Throughout this document, values are a machine-learned model's estimates of what the named functional would produce, not calculations or measurements. Some random noise has been added.

What does surrogate HSE06 give for the pairwise binding energy of Ru on the In sublattice directly beside Ag substituting for In in zinc-blende InP (remark: all defects neutral)? about -0.11 eV.
The surrogate r2SCAN prediction for the segregation energy (best interface site versus semiconductor bulk, negative values favour pile-up) of the La (fcc)/Si(001) interface with the Cu interstitial (remark: an idealized interface) is about -1.3 eV.
With exchange and correlation described by surrogate HSE06, the binding energy (separated minus paired, all defects neutral) for La occupying one Ge site with the Ni-on-Ge substitution as its nearest neighbour in SiGe, ordered as zinc blende (the real alloy is random) is 1.4 eV.
The predicted segregation energy (energy change on moving the dopant from inside the semiconductor to its most stable interface site) for the C_i defect at the interface of Ge(110) with an overlayer of Pt (remark: an idealized interface), using surrogate r2SCAN, is -2.6 eV.
For the defect-pair binding energy of Na substituting for Si as a nearest neighbour of interstitial Ag in silicon (remark: all defects neutral), surrogate HSE06 yields about 3.2 eV.
For the neutral-pair binding energy for La2O3 with the Mo interstitial sitting right next to substitutional Te on the O site, the surrogate HSE06 value is about 0.5 eV.
For the first-neighbour pair formed by an extra Li atom between lattice sites and As substituting for Si in Si, surrogate HSE06 gives the neutral-pair binding energy (positive when the pair is more stable than its separate neutral parts) as about 0.4 eV.
With the surrogate HSE06 functional, the neutral-state binding energy for the nearest-neighbour configuration of interstitial Cr and Se on the Ge sublattice in SiGe works out to 0.6 eV.
Property: dopant segregation energy (best interface site relative to the semiconductor interior, negative if the interface is preferred); system: the Lu/Si(110) heterointerface hosting W at an interstitial site (remark: an idealized interface); surrogate r2SCAN value: -3.46 eV.
